Estimated by a model fitted to DFT

Formula  Method  Remark  Work of separation [J/m²]
hexagonal LaGa2(0001)/hexagonal AuSn(0001) stack  surrogate r²SCAN+rVV10  -  3.1
β-Mn-type Mo3Al2C(100)/ε-Cu15Si4(100) stack  surrogate r²SCAN+rVV10  -  3.67
tetragonal Pb2ZrTiO6(100) [perovskite (110)]/perovskite LaLuO3(100) stack  surrogate r²SCAN+rVV10  -  2.73
rutile RuO2(110)/tetragonal CdSnAs2(100) stack  surrogate r²SCAN+rVV10  this method failed a lab check: work of separation  1.25
cubic GaP(110)/orthorhombic Bi2SiO5(110) stack  surrogate r²SCAN+rVV10  -  1.31
trigonal SiTe2(0001)/cubic TiW(100) [bcc (100)] stack  surrogate r²SCAN+rVV10  -  3.11
cubic NbO(110)/tetragonal CdSiAs2(101) stack  surrogate r²SCAN+rVV10  this method failed a lab check: work of separation  1.62
Imm2 Cu2SnTe3(010) on Fd-3m Bi2Sn2O7(110)  surrogate r²SCAN+rVV10  this method failed a lab check: work of separation  0.32
orthorhombic Ru2Si(001)/tetragonal Ir3Si(001) stack  surrogate r²SCAN+rVV10  -  4.67
P63mc CdSe(11-20) on R-3m RbNdO2(10-14)  surrogate r²SCAN+rVV10  -  0.67
tetragonal Hf2Si(101)/rock-salt LiI(100) stack  surrogate r²SCAN+rVV10  this method failed a lab check: work of separation  0.86
orthorhombic Nb2B3(010)/tetragonal HgCdTe2(100) [zincblende (110)] stack  surrogate r²SCAN+rVV10  this method failed a lab check: work of separation  2.2
Cmcm TlI(010) on Pnma BaH2(011)  surrogate r²SCAN+rVV10  -  0.57
cubic LaZn(110)/tetragonal Nb5Ge3(110) stack  surrogate r²SCAN+rVV10  -  2.88
cubic LuRh2(100)/monoclinic BiVO4(010) stack  surrogate r²SCAN+rVV10  this method failed a lab check: work of separation  2.23
Fm-3m CoSi2(111) on P-3m1 Sc2C(01-11)  surrogate r²SCAN+rVV10  -  3.07